Machine-learning estimates, not calculations

Crystal	Method	Remark	Work of separation [J/m²]
B2 HoRh(100)/tetragonal BaTiO₃(110) interface	ML-estimated r²SCAN+rVV10	this method failed a lab check: work of separation	2.1
Zr(0001)/SrO(110) (rock salt structure)	ML-estimated r²SCAN+rVV10	this method failed a lab check: a work of adhesion's change between two substrates	2.35
Ta(110)/HfSiO₄(100) (zircon structure)	ML-estimated r²SCAN+rVV10	this method failed a lab check: a work of adhesion's change between two substrates	1.61
bcc Ta(100)/scheelite-type ZrGeO₄(112) interface	ML-estimated r²SCAN+rVV10	this method failed a lab check: work of separation	3.55